Neural-network predictions for materials that may not exist:

ML-r2SCAN run on amorphous SiO2/HfO2 interface modified by an oxide layer of 75 at.% Gd and 25 at.% Tc on a cation basis (remark: a learned potential made the glass; this method failed a lab check; the HfO2 is largely crystalline) finished: change in threshold voltage = -0.374 V
ML-r2SCAN run on Tl6SCl4 (P4/mnc) finished: r2SCAN electronic dielectric constant = 5.90
ML-r2SCAN+rVV10 run on CaMoO4(112) with a Ni(111) overlayer (remark: this method failed a lab check) finished: W_sep = 0.95 J/m^2
ML-r2SCAN+rVV10 run on Pt2GeSe6 (C2/m) finished: shear modulus μ = 25.2 GPa
ML-r2SCAN with HSE06 band edges run on TaNi2Ga on Ge(110) (remark: this method failed a lab check) finished: n-SBH = 0.48 eV
ML-PBEsol run on B2 Ca1 In1 O6 (R-3, rhombohedral) finished: compression modulus = 107 GPa
ML-r2SCAN+rVV10 with HSE06 band edges run on hexagonal CdS(11-20) deposited on tetragonal Bi2O2Te(103) finished: band offset VBM(CdS) − VBM(Bi2O2Te) = -1.27 eV
ML-HSE06 run on ordered CuIn0.5Al0.5Te2 (I-4, tetragonal), Mg_In center (remark: further charges may be stable) finished: ε(0/-1) − Ev = 0.04 eV
ML-r2SCAN run on SiTc2Ru2Au (P63/mmc) finished: Drude plasma energy ħΩ_p = 4.31 eV
ML-HSE06 + spin-orbit coupling run on GaAs0.5Sb0.5/InAs0.3125P0.6875 heterojunction on a (001) InP substrate (remark: this method failed a lab check) finished: band offset CBM(InAs0.3125P0.6875) − CBM(GaAs0.5Sb0.5) = -0.31 eV
ML-r2SCAN+U and HSE06 run on gallium aluminum iron fluoride (GaAlFeF6) (P4/ncc, tetragonal) finished: static dielectric constant κ = 14.4
ML-r2SCAN run on InBi/Si(111) Schottky contact finished: specific interfacial energy = 0.57 J/m^2
ML-r2SCAN run on Ni5Hg4Ru5C3O3 (R-3m) finished: compression modulus = 166 GPa
ML-r2SCAN run on In1 N3 Pt2 Ti6 V3 (P4/mmm, tetragonal) finished: predicted band gap Eg = 0.00 eV
ML-r2SCAN+rVV10 with HSE06 band edges run on single-layer Bi2Te3/V(110) (remark: this method failed a lab check) finished: n-SBH = -0.60 eV
ML-r2SCAN+rVV10 run on TaN-terminated ε-TaN-structured TaN(11−21) with a Ta(110) overlayer (remark: this method failed a lab check) finished: W_sep = 3.96 J/m^2
ML-r2SCAN run on Ba1 Ca1 Ge1 S4 (P21/m, monoclinic) finished: electron band mass = 0.85 m_0
ML-r2SCAN run on manganese rhodium nitride (Mn3RhN) (Pm-3m, cubic), (111) surface plane finished: work function = 4.78 eV
ML-r2SCAN run on yttrium ruthenium antimonide (Y2Ru3Sb5) (Ibam, orthorhombic) finished: Drude plasma energy ħΩ_p = 2.03 eV
ML-r2SCAN run on Be2SiO4 (P21/m), (111) surface finished: E_vac − E_VBM = 7.49 eV
ML-r2SCAN+rVV10 with HSE06 band edges run on corundum-structured In2O3(01−12) with a Cu(001) overlayer finished: n-SBH = -0.09 eV
ML-r2SCAN run on lithium silicide (LiSi) (P21/m, monoclinic), (10-2) surface plane finished: work function = 3.32 eV
ML-r2SCAN run on V-Pd-Cu compound VPd5Cu2 (I4/mmm, tetragonal) finished: predicted band gap Eg = 0.00 eV
ML-r2SCAN run on Ti2PtBe2 (P4/mbm) finished: Drude plasma energy ħΩ_p = 2.95 eV